Estimated by a model fitted to DFT

P-3m1 SrMg2N2(0001) on R-3m NaScO2(0001) / ML-estimated r2SCAN+rVV10 / work of separation: 0.55 J/m²
cubic TiIr3(100) on monoclinic Hf2Te(100) / ML-estimated r2SCAN+rVV10 / work of separation: 3.76 J/m²
Fm-3m YSe(100) on Fd-3m TiW(100) [bcc (100)] / ML-estimated r2SCAN+rVV10 / work of separation: 1.61 J/m²
L12 ThRh3(100) on cubic Fe(100) / ML-estimated r2SCAN+rVV10 / work of separation: 5.52 J/m²
tetragonal MoSi2(110) on WC-type ZrTe(11-20) / ML-estimated r2SCAN+rVV10 / work of separation: 2.3 J/m²
monoclinic Pt5Se4(001) on rhombohedral KLaTe2(10-14) / ML-estimated r2SCAN+rVV10 (remark: this method failed a lab check: work of separation) / work of separation: 0.84 J/m²
tetragonal TaAs(001) on cubic AlP(100) / ML-estimated r2SCAN+rVV10 (remark: this method failed a lab check: work of separation) / work of separation: 3.24 J/m²
P63/m Ti3Se4(10-10) on P6/mmm BaAg5(11-21) / ML-estimated r2SCAN+rVV10 / work of separation: 1.14 J/m²
B2 ErMg(110) on cubic MgAg(110) / ML-estimated r2SCAN+rVV10 / work of separation: 2.01 J/m²
NiAl(110)/OsB2(110) stack / ML-estimated r2SCAN+rVV10 (remark: this method has passed no lab check, and failed one on pairs that react) / work of separation: 3.46 J/m²
tetragonal Ti5Si4(001) on cubic FeRh(100) / ML-estimated r2SCAN+rVV10 / work of separation: 4.33 J/m²
orthorhombic Nb2B3(010) on orthorhombic ScGe(111) / ML-estimated r2SCAN+rVV10 / work of separation: 3.1 J/m²
rhombohedral PdCoO2(01-15) on tetragonal CoPt(101) / ML-estimated r2SCAN+rVV10 / work of separation: 2.12 J/m²
cubic Cu3Au(100) on cubic LuS(100) / ML-estimated r2SCAN+rVV10 / work of separation: 2.16 J/m²
hexagonal TaSi2(0001) on rhombohedral Sb(0001) / ML-estimated r2SCAN+rVV10 / work of separation: 1.29 J/m²
fcc Pd(111) on cubic MgAl2O4(100) / ML-estimated r2SCAN+rVV10 (remark: this method failed a lab check: work of separation) / work of separation: 1.39 J/m²